Machine-learning estimates, not calculations

| Compound | Space group | System | Method | Result |
|---|---|---|---|---|
| wurtzite ZnO | P63mc | nearest-neighbor pair of the O vacancy and Ga substituting for O | ML-estimated HSE06 | binding energy for Ga_O(+1) + v_O(0) → Ga_O–v_O(+1) 1.2 eV |
| diamond cubic Si | Fd-3m | Sr on Si's site next to interstitial Be | ML-HSE06 | pair binding energy at total charge +1 1.67 eV |
| cubic Sc2O3 | - | Cl substituting for O paired with a vacant Sc site | surrogate HSE06 | energy lowering upon pairing, Cl_O(+1) + v_Sc(-3) → Cl_O–v_Sc(-2) 2.48 eV |
| alpha-Al2O3 | - | Cl_O-Ga_O complex | ML-predicted HSE06 | binding energy with pair and constituents neutral 5.02 eV |
| wurtzite AlN | - | one Cr atom in an interstitial position directly beside Si at a site normally held by Al | estimated HSE06 | binding energy of the neutral pair 1.33 eV |
| alpha-SnO | P4/nmm | Lu on Sn's site next to Y on Sn's site | estimated HSE06 | reaction energy gain for Lu_Sn(-1) + Y_Sn(+1) → Lu_Sn–Y_Sn(0) 0.24 eV |
| 4H-SiC | - | B on the C site next to an extra, interstitial Fe atom | surrogate HSE06 | energy released by the reaction B_C(-1) + Fe_i(0) → B_C–Fe_i(-1) 0.32 eV |
| diamond-cubic Ge | Fd-3m | Be occupying one Ge site as a nearest neighbour of In occupying one Ge site | ML-estimated HSE06 | binding energy of the pair in charge state -1 0.03 eV |
| anatase TiO2 | I41/amd | vacant Ti site with an extra Be atom between lattice sites as its nearest neighbour | ML-HSE06 | binding energy (positive if they attract) (v_Ti(0) + Be_i(+2) → v_Ti–Be_i(+2)) 0.86 eV |
| β-Si3N4 | - | Si_N substitutional defect with interstitial Na as its nearest neighbour | surrogate HSE06 | binding energy for Si_N(-1) + Na_i(-1) → Si_N–Na_i(-2) 0.62 eV |
| β-Ga2O3 | C2/m | oxygen substituting for gallium next to sulfur in place of one oxygen atom | ML-estimated HSE06 | association energy for O_Ga(-2) + S_O(0) → O_Ga–S_O(-2) 2.04 eV |
| orthorhombic Si2N2O | - | Sn substituting for Si directly beside one Al atom in place of a host Si atom | surrogate HSE06 | binding energy (positive if they attract) (Al_Si(-1) + Sn_Si(-2) → Al_Si–Sn_Si(-3)) -1.04 eV |